Estimates for ideal, clean interfaces

Crystal, Functional, Remark, Separation work [J m⁻²]
cubic Co(100)/cubic ZrRh3(100), ML-estimated r2SCAN+rVV10, -, 4.29
cubic YIr2(100)/cubic TaIr3(100), ML-estimated r2SCAN+rVV10, -, 5.42
orthorhombic YGe(010)/tetragonal ZnF2(101), ML-estimated r2SCAN+rVV10, this method failed a lab check: work of separation, 1.72
cubic SiGe(110)/cubic Na2S(111), ML-estimated r2SCAN+rVV10, -, 0.31